# Values estimated by a neural network for real and hypothetical materials (not calculations)

ML-DFT-r2SCAN run on zinc tin fluoride (ZnSnF4) (P-1, No. 2) finished: mh* = 1.90 m0
ML-r2SCAN+rVV10 run on silver osmium bromide (Ag2OsBr6) (R-3, No. 148) finished: mh* = 2.50 m0
ML-DFT-r2SCAN run on SnMoO4 (C2) finished: mh* = 1.61 m0
ML-DFT-r2SCAN run on Y(SeO4)F (C2/m, No. 12) finished: mh* = 7.3 m0
ML-r2SCAN+rVV10 run on sodium protactinium arsenide (NaPaAs2) (R-3m, No. 166) finished: mh* = 1.54 m0
ML-r2SCAN+U run on cesium tetrachloromanganate(II) (I4/mmm, No. 139) finished: mh* = 7.2 m0
ML-r2SCAN+rVV10 run on CaBiS2Cl (C2/m, No. 12) finished: mh* = 1.66 m0
ML-DFT-r2SCAN run on lithium bismuth telluride (LiBiTe2) (R-3m, No. 166) finished: mh* = 0.56 m0
ML-r2SCAN+rVV10 run on C16H19FO3 (P-1, No. 2) finished: mh* = 12.6 m0
ML-r2SCAN+rVV10 run on Cs4BiSbCl12 (I4_1/amd, No. 141) finished: mh* = 2.59 m0
ML-DFT-r2SCAN run on C8H3Br2NO2 (P-1) finished: mh* = 5.0 m0
ML-r2SCAN+rVV10 run on rubidium barium niobium sulfide (RbBaNbS4) (P2_1/c, No. 14) finished: mh* = 1.87 m0